Properties predicted by machine learning (not calculations):

We ran ML-HSE06 with spin–orbit coupling on the interface of Ga₀.₄₃₇₅In₀.₅₆₂₅As with In₀.₃₁₂₅Ga₀.₆₈₇₅As₀.₈₁₂₅P₀.₁₈₇₅, (001) orientation, at the in-plane lattice constant of GaAs (remark: this method failed a lab check) and found that its conduction band lineup (In₀.₃₁₂₅Ga₀.₆₈₇₅As₀.₈₁₂₅P₀.₁₈₇₅ measured from In₀.₅₆₂₅Ga₀.₄₃₇₅As) is 0.23 eV.
We ran ML-r2SCAN+rVV10 with HSE06 band edges on Pm-3m NiAl(110) on P-4m2 AlInP2(001) [zincblende (100)] (remark: this method failed a lab check) and found that its n-type barrier height is 1.16 eV.
We ran ML-TASK on NiSi₆₄ in No. 166 and found that its estimated band gap Eg is 0.67 eV.
We ran ML-GW (G0W0@HSE06) on CoGeSiP₃ in No. 8 and found that its estimated band gap Eg is 0.60 eV.
We ran ML-r²SCAN on Sn₃TiAs₃O₁₀ in No. 65 and found that its plasma frequency ωp is 2.15 eV.
When ZnNdFrTe₃ in No. 63 is calculated with ML-r2SCAN+rVV10, the hole effective mass is 0.50 m₀.
When O vacancy in CsNa4TaO5 in P-1 is calculated with ML-r2SCAN with HSE06 band edges (remark: further charges may be stable), the transition level ε(+/0) measured from the VBM is 3.49 eV.
We ran ML-r2SCAN with HSE06 band edges on tin incorporated on the arsenic sublattice (SnAs) in RhSbAs in No. 14 (remark: further charges may be stable) and found that its acceptor ionization energy (0/−) is 0.00 eV.
When In₂TeSe₄ in No. 5 is calculated with ML-r2SCAN+rVV10, the shear modulus is 13.5 GPa.
We ran ML-r2SCAN+rVV10 on Y3CuTe5 in Pbam (remark: without LO-TO splitting) and found that its maximum zone-center phonon frequency (no LO-TO splitting) is 197 cm^-1.
When Ce(111) on YOF(0001) (rhombohedral oxyfluoride structure) is calculated with ML-r2SCAN+rVV10 (remark: this method failed a lab check), the ideal work of separation (W_sep) is 0.64 J/m2.
We ran ML-r²SCAN on a neutral carbon vacancy defect (VC) in ordered Hf₀.₇₅Ti₀.₂₅C in No. 166 (under carbon-rich conditions) and found that its formation energy is 0.85 eV.